These calculated values have been blurred a little, so none is exact

Crystal; Space group; Case; Theory; Remark; Result
theta-Al2O3; C2/m; Ga on Al's site next to Mg on Al's site; approximate HSE; -; pair binding energy (neutral defects, positive means attraction) -0.45 eV
hafnium silicate; No. 141; silicon-silicon pair (Si_Hf–Si_Hf); approximate HSE; -; ε(0/+1) − E_v 1.05 eV
monoclinic HfO2; P21/c; C on O's site next to C on O's site; approximate HSE; "C_O–C_O(+8) may not be converged; C_O–C_O(+6) may not be converged; the host may rearrange around C_O–C_O(+8); a level of C_O–C_O may be missing"; ε(+6/+8) − E_v 0.26 eV
silicon; -; sulfur-sulfur pair (S_Si–S_Si); approximate HSE; -; ε(+1/+2) − E_v 0.66 eV
HfZrO4; Pc; La on Zr's site next to Ti on Hf's site, an ordered alloy; approximate HSE; -; ε(-3/-2) − E_v 5.2 eV
wurtzite GaN; P63mc; Be on Ga's site next to Fe on Ga's site; approximate HSE; -; pair binding energy (Be_Ga[0] + Fe_Ga[0] → (Be_Ga–Fe_Ga)[0], positive means attraction) 0.23 eV
monoclinic zirconia; No. 14; magnesium-scandium pair (Mg_Zr–Sc_Zr); approximate HSE; "the host may rearrange around Mg_Zr–Sc_Zr(0); the host may rearrange around Mg_Zr(+1)"; pair binding energy (Mg_Zr[+1] + Sc_Zr[-1] → (Mg_Zr–Sc_Zr)[0], positive means attraction) 0.54 eV
aluminum nitride; -; silicon-yttrium pair (Si_Al–Y_Al); approximate HSE; -; pair binding energy (Fermi level at the conduction band minimum, positive means attraction) 0.37 eV